Estimates for ideal, clean interfaces

## Pnma HfSi(001) on P-1 Bi4O7(010)
ML-estimated r2SCAN+rVV10 results
remark: this method failed a lab check: work of separation
work of separation (WoS): 3.52 J/m²